Estimated by a model fitted to DFT

Q: What does ML-estimated r2SCAN+rVV10 give for monoclinic Pt3Si(11-1) on an orthorhombic TlAgTe(001) substrate (remark: this method failed a lab check: work of separation)?
A: The ideal work of separation is 1.68 J/m2.

Task: estimate the ML-estimated r2SCAN+rVV10 result for rhombohedral LaCuO2(01-12) on a rhombohedral TlSbTe2(0001) substrate.
Answer: ideal work of separation 0.34 J/m2

Task: estimate the ML-estimated r2SCAN+rVV10 result for P63/mmc WS2(0001) on R-3m MgB9N(0001).
Answer: ideal work of separation 0.42 J/m2

Q: What does ML-estimated r2SCAN+rVV10 give for Im-3m Fe(100) on R-3c Al2O3(0001) (remark: this method failed a lab check: work of separation)?
A: The ideal work of separation is 1.25 J/m2.

Q: What does ML-estimated r2SCAN+rVV10 give for tetragonal TiAl(110) on a hexagonal Hf(0001) substrate?
A: The ideal work of separation is 3.82 J/m2.

Task: estimate the ML-estimated r2SCAN+rVV10 result for Pnnm CuSe2(001) on Pnma TiB(101).
Answer: ideal work of separation 4.24 J/m2

Task: estimate the ML-estimated r2SCAN+rVV10 result for trigonal Ta2C(0001) on a bcc W(100) substrate.
Answer: ideal work of separation 5.7 J/m2

Task: estimate the ML-estimated r2SCAN+rVV10 result for I4/mmm Hf3Te2(001) on 4H SiC(11-20) (remark: this method failed a lab check: work of separation).
Answer: ideal work of separation 0.68 J/m2

Task: estimate the ML-estimated r2SCAN+rVV10 result for hexagonal Na3P(10-10) on an α-Cr2O3(0001) substrate.
Answer: ideal work of separation 2.22 J/m2

Q: What does ML-estimated r2SCAN+rVV10 give for monoclinic Pt5Se4(001) on a cubic MgPd(100) substrate?
A: The ideal work of separation is 2.1 J/m2.

Q: What does ML-estimated r2SCAN+rVV10 give for zircon-type NbBO4(100) on a tetragonal CuGaSe2(101) substrate?
A: The ideal work of separation is 0.41 J/m2.

Task: estimate the ML-estimated r2SCAN+rVV10 result for orthorhombic YGe(001) on a 1T-PtTe2(0001) substrate.
Answer: ideal work of separation 0.96 J/m2

Task: estimate the ML-estimated r2SCAN+rVV10 result for tetragonal CuMnAs(100) on a cubic ScAuSn(100) substrate (remark: this method failed a lab check: work of separation).
Answer: ideal work of separation 1.71 J/m2

Task: estimate the ML-estimated r2SCAN+rVV10 result for orthorhombic Fe3Al2Si4(010) on a cubic Ge(110) substrate (remark: this method failed a lab check: work of separation).
Answer: ideal work of separation 2.58 J/m2

Q: What does ML-estimated r2SCAN+rVV10 give for trigonal Tm2O2S(0001) on an α-Cr2O3(0001) substrate?
A: The ideal work of separation is 1.2 J/m2.

Task: estimate the ML-estimated r2SCAN+rVV10 result for hexagonal PdTe(0001) on a tetragonal Ti5Te4(100) substrate.
Answer: ideal work of separation 1.07 J/m2

Task: estimate the ML-estimated r2SCAN+rVV10 result for fcc Cu(100) on a C40 TaGe2(0001) substrate.
Answer: ideal work of separation 3.25 J/m2

Q: What does ML-estimated r2SCAN+rVV10 give for Ibam Ti6Ge5(011) on I4/mcm Ta2B(101)?
A: The ideal work of separation is 4.22 J/m2.

Task: estimate the ML-estimated r2SCAN+rVV10 result for P63/mmc NbSe2(0001) on Pm-3n Nb3Au(111).
Answer: ideal work of separation 2.24 J/m2

Task: estimate the ML-estimated r2SCAN+rVV10 result for α-Ti3SiC2(10-12) on a cubic PbSe(100) substrate (remark: this method failed a lab check: work of separation).
Answer: ideal work of separation 1.17 J/m2

Q: What does ML-estimated r2SCAN+rVV10 give for P63mc MoN(11-20) on P-6m2 MoP(0001)?
A: The ideal work of separation is 4.89 J/m2.

Q: What does ML-estimated r2SCAN+rVV10 give for cubic LaNi2(111) on a cubic YZn(100) substrate?
A: The ideal work of separation is 2.55 J/m2.

Task: estimate the ML-estimated r2SCAN+rVV10 result for rutile RuO2(101) on a cubic LaCd(100) substrate.
Answer: ideal work of separation 4.94 J/m2

Task: estimate the ML-estimated r2SCAN+rVV10 result for cubic LaMg(110) on a rhombohedral Ba2NF(01-12) substrate (remark: this method failed a lab check: work of separation).
Answer: ideal work of separation 0.33 J/m2

Q: What does ML-estimated r2SCAN+rVV10 give for monoclinic Ni3Sn4(001) on an orthorhombic HfSi2(021) substrate?
A: The ideal work of separation is 2.03 J/m2.

Q: What does ML-estimated r2SCAN+rVV10 give for Fm-3m CaO(100) on Pm-3m Mg3NF3(100)?
A: The ideal work of separation is 0.66 J/m2.

Task: estimate the ML-estimated r2SCAN+rVV10 result for hexagonal Li3As(0001) on a trigonal Se(10-10) substrate.
Answer: ideal work of separation 0.72 J/m2

Task: estimate the ML-estimated r2SCAN+rVV10 result for TiSi2(010) [Cmcm] on a fcc Pb(100) substrate.
Answer: ideal work of separation 1.64 J/m2

Q: What does ML-estimated r2SCAN+rVV10 give for P-43m Cu3TaTe4(100) on Pm-3m CsBr(100)?
A: The ideal work of separation is 0.42 J/m2.

Q: What does ML-estimated r2SCAN+rVV10 give for P63/m Nb3S4(11-20) on R-3m PtTe(0001)?
A: The ideal work of separation is 0.39 J/m2.

Q: What does ML-estimated r2SCAN+rVV10 give for the La(001)/C(110) (diamond type) interface (remark: this method failed its lab check)?
A: The ideal work of separation is 3.76 J/m2.

Q: What does ML-estimated r2SCAN+rVV10 give for monoclinic ScNbO4(110) on an orthorhombic YFeO3(100) substrate?
A: The ideal work of separation is 2.16 J/m2.